* P63/mmc Zr(10-11) on P63/mmc ScGaO3(0001): ML-r2SCAN+rVV10 with HSE06 band edges (remark: this method failed a lab check) Schottky barrier to the conduction band 0.64 eV
* titanium monoxide (TiO) in Pm-3m, cubic, (221) face: ML-r²SCAN specific surface energy 0.99 J m-2
* nickel (Ni) in Pm-3n, cubic, dilute W dopant: ML-r²SCAN E_sol relative to the pure solute element 0.01 eV
* Hg0.125Mg0.875S0.1875Se0.5Te0.3125/CdTe0.625S0.375, pseudomorphic on ZnTe(001): ML-HSE06 + spin-orbit coupling (remark: this method failed a lab check) VBO (Hg0.125Mg0.875S0.1875Se0.5Te0.3125 relative to CdS0.375Te0.625) -0.69 eV
* cubic CdTe(110) on monoclinic InGa3N4(010) [wurtzite (11-20)]: ML-r2SCAN+rVV10 with HSE06 band edges VBO (CdTe relative to InGa3N4) 0.80 eV
* F-43m AlP(111)A on I4/mmm BaO2(001), fit 2: ML-r2SCAN+rVV10 (remark: this method failed a lab check) work of separation 1.59 J m-2
* Sr3Ga2P4 (strontium gallium phosphide) in C2/c, monoclinic, Li_Sr, in the growth that favours it most: ML-r2SCAN with HSE06 band edges (remark: further charges may be stable) formation energy for EF in the middle of the band gap 0.47 eV
* actinium trihydride (AcH3) in P63/m, hexagonal, (11-23) face: ML-r2SCAN+rVV10 specific surface energy 0.82 J m-2
* Ti2Pd3 on GaAs(001): ML-r2SCAN with HSE06 band edges (remark: this method failed a lab check) Schottky barrier to the conduction band 0.60 eV
* a-Al2O3/WV interface: ML-r²SCAN (remark: a learned potential made the glass; this method failed a lab check) effective work function (EWF) 3.94 eV
* P42/mbc SeO2(100) on F-43m GaSb(111)A: ML-r2SCAN+rVV10 (remark: this method failed a lab check) work of separation 0.76 J m-2
* AlIr7 intermetallic in P-6m2, hexagonal: ML-r²SCAN shear modulus G 164 GPa
* Pt(100)/ML h-BN junction: ML-r2SCAN+rVV10 with HSE06 band edges (remark: this method failed a lab check) Schottky barrier to the conduction band 3.86 eV
* LaScO3/BaSnO3 on BaHf0.25Sn0.75O3(001): an ML model of a dielectric-dependent hybrid + spin-orbit coupling (remark: this method failed a lab check) CBO (BaSnO3 relative to LaScO3) -3.52 eV
* Ca16Sn3Se3S18 in P63: ML-r²SCAN bulk elastic modulus 48.9 GPa
* FeIr3Zn2 intermetallic in P-6m2, hexagonal, (11-22) face: ML-GGA-PBEsol specific surface energy 2.27 J m-2